Task: estimate the ML-r2SCAN meta-GGA result for a-Hf0.46Sr0.45Sc0.09O1.505 (remark: a learned potential made the glass).
Answer: dielectric constant κ (static) 15

Task: estimate the ML-r2SCAN meta-GGA result for a-Ta0.5Al0.39Ti0.11O2.055 (remark: a learned potential made the glass).
Answer: dielectric constant κ (static) 14

Q: What does ML-r2SCAN meta-GGA give for a-In0.57Zn0.21Al0.13Sn0.09O1.44 (remark: a learned potential made the glass)?
A: The dielectric constant κ (static) is 15.

Task: estimate the ML-r2SCAN meta-GGA result for amorphous Sr54Y35Zr11 oxide (remark: a learned potential made the glass).
Answer: dielectric constant κ (static) 16

Task: estimate the ML-r2SCAN meta-GGA result for amorphous Hf62Co38 oxynitride with 13% N (remark: a learned potential made the glass).
Answer: dielectric constant κ (static) 19

Task: estimate the ML-r2SCAN meta-GGA result for a-Al0.66Ti0.17Ta0.13Nb0.04O1.755 (remark: a learned potential made the glass).
Answer: dielectric constant κ (static) 13

Q: What does ML-r2SCAN meta-GGA give for a-Zr0.24Ge0.21Sb0.37S0.18 (remark: a learned potential made the glass)?
A: The dielectric constant κ (static) is 27.

Task: estimate the ML-r2SCAN meta-GGA result for amorphous aluminum magnesium oxynitride (Mg/(Al+Mg) = 0.26, N/(N+O) = 0.39) (remark: a learned potential made the glass).
Answer: dielectric constant κ (static) 10

Task: estimate the ML-r2SCAN meta-GGA result for amorphous Si48Co33B19 oxide (remark: a learned potential made the glass).
Answer: dielectric constant κ (static) 5.4

Q: What does ML-r2SCAN meta-GGA give for amorphous Zr42La29Ta21Hf8 oxide (remark: a learned potential made the glass)?
A: The dielectric constant κ (static) is 23.

Task: estimate the ML-r2SCAN meta-GGA result for amorphous Ni55Hf23Si22 oxide (remark: a learned potential made the glass).
Answer: dielectric constant κ (static) 11

Q: What does ML-r2SCAN meta-GGA give for a-In0.55Al0.26Ga0.19O1.5 (remark: a learned potential made the glass)?
A: The dielectric constant κ (static) is 13.